Machine-learning estimates, not calculations

the Nb₄N₅(100) (I4/m)/La₄O₄Se₃(100) (Amm2) interface was studied in ML-r2SCAN+rVV10 (remark: this method failed a lab check: work of separation), where its work of separation W_sep equals 1.16 J m⁻².
P42/mnm SnO2(101) on R-3m MgCN2(01-12) was studied in ML-r2SCAN+rVV10, where its work of separation W_sep equals 0.72 J m⁻².
the TiN(100) (Fm3̄m)/BaPd(010) (Cmcm) interface was studied in ML-r2SCAN+rVV10, where its work of separation W_sep equals 0.78 J m⁻².
a Pb(001) coating on MgF₂(100) was studied in ML-r2SCAN+rVV10 (remark: this method failed a lab check: a work of adhesion's change between two substrates), where its work of separation W_sep equals 0.28 J m⁻².